Approximate values: calculated results with some random noise added.

The approximate hybrid DFT (HSE06) data give the E(+/0) - E_VBM for the lanthanum-hafnium pair (La_{Al}–Hf_{Al}) in sapphire (Al2O3) as 6.9 eV.
Turning to N on O's site next to N on O's site in cubic Y2O3 (Ia-3), the approximate PBE0 E(3+/2+) - E_VBM amounts to 1.87 eV.
For the vacancy-fluorine pair (V_{Si}–F_{C}) in 4H-SiC (P63mc, No. 186), approximate hybrid DFT (HSE06) gives the E(2−/3−) - E_VBM as about 3.11 eV.
What does approximate DFT (r2SCAN) give for the E(2+/+) - E_VBM of N on O's site next to S on O's site in wurtzite ZnO (P63mc) (remark: N_O–S_O can rearrange into a lower defect)? about -0.02 eV.
